# Estimates from a network trained on simulations for known or invented materials

When the point defect H$_\text{i}$ in lutetium orthotantalate (LuTaO$_{4}$) (space group No. 88) (in the growth limit that most favours this defect) is calculated with ML-r2SCAN with HSE06 band edges (remark: further charges may be stable), the defect formation energy E^f for a mid-gap Fermi level is 1.3 eV.
When V(Na) migration in monoclinic sodium yttrium pyrophosphate (NaYP2O7) (space group P21, No. 4) (ion charge: 2, path: the easiest) is calculated with ML-HSE06 on a learned potential's paths, the barrier height for migration is 0.7 eV.
When Rb2PtBr6 (space group Fm-3m) is calculated with ML-r2SCAN+rVV10, the CBM effective mass is 0.5 mₑ.
We ran ML-r2SCAN on CdRh on amorphous HfO2 (remark: a learned potential made the glass; this method failed a lab check) and found that its effective metal work function is 4.0 eV.